Formula & Space group & Case & Theory & Remark & Result \\
\hline
NaKSe (001) surface & P2$_{1}$/m, No. 11 & - & ML-r2SCAN+rVV10 & - & surface energy 0.3 J/m2 \\
zinc oxide (000-1) contacted by MgPd & - & - & ML-DFT (r2SCAN) & - & interface energy -0.9 J/m² \\
face-centered cubic silver (100) grown on zircon-type tantalum borate (100) & - & - & ML-r2SCAN+rVV10 & this method failed a lab check & work of separation 0.7 J/m² \\
AgNbO3/KSbO3 on YLuO3(001) & - & - & an ML model of a dielectric-dependent hybrid with spin–orbit coupling & this method failed a lab check & electron barrier from the first layer into the second -1.7 eV \\
NbPd3 on Ge(110) & - & - & ML-r2SCAN with HSE06 band edges & this method failed a lab check & electron barrier 0.5 eV \\
CoSn2 on AlN(000-1) & - & - & ML-r2SCAN with HSE06 band edges & this method failed a lab check & electron barrier 3.3 eV \\
GaAs$_{0.1875}$Sb$_{0.8125}$/In$_{0.6875}$Al$_{0.125}$Ga$_{0.1875}$As$_{0.5}$P$_{0.5}$ heterojunction on InP(110) & - & - & ML-HSE06 with spin–orbit coupling & this method failed a lab check & electron barrier from the first layer into the second -0.4 eV \\
single-layer MoSSe (S side down) supported on zirconium silicon sulfide & - & - & ML-r2SCAN+rVV10 & - & unrelaxed work of separation 0.3 J/m² \\
β-AlGaO$_{3}$/β-Al$_{1.5}$Ga$_{0.5}$O$_{3}$ heterojunction on β-Ga$_{2}$O$_{3}$(010) & - & - & an ML model of a dielectric-dependent hybrid with spin–orbit coupling & this method failed a lab check & hole barrier from the first layer into the second 0.1 eV \\
Pr2CuGe3 & Fmmm & (001) surface & an ML model of the study of adsorption in HSE06+D4 (starting from r2SCAN+rVV10's structures) & - & adsorption energy of CO by HSE06+D4 -1.3 eV \\
Pd$_{2}$GaMg$_{6}$La$_{3}$ & Cmm2, No. 35 & - & ML-DFT (r2SCAN) & - & formation energy -0.5 eV/atom \\
ZnGeF6 & R-3 & - & ML-DFT (r2SCAN) & - & static dielectric constant 5.9 \\
SnCu$_{2}$Ge$_{3}$Sb$_{2}$Te$_{9}$ (130) surface & Cm, No. 8 & - & ML-DFT (r2SCAN) & - & ionization potential 4.8 eV \\
F-terminated diamond (001) contacted by platinum digermanide & - & - & ML-DFT (r2SCAN) & - & interface energy -3.2 J/m² \\
YCu3Sc2S6 & P2/m & - & ML-DFT (r2SCAN) & - & predicted band gap 1.2 eV \\
AlCaON & P3m1, No. 156 & - & ML-DFT (r2SCAN) & - & bulk modulus 135 GPa \\